Machine-learning estimates, not calculations

- monoclinic HfO2, Li_i-N_i complex: surrogate HSE06 (remark: shallow levels aren't counted) location of ε(+2/0) above the valence band edge 2.24 eV
- monoclinic ZrO2, 1NN complex of the La_Zr substitutional defect with an interstitial Cu atom: estimated HSE06 (remark: shallow levels aren't counted) transition level above valence band (+2/+1) 0.74 eV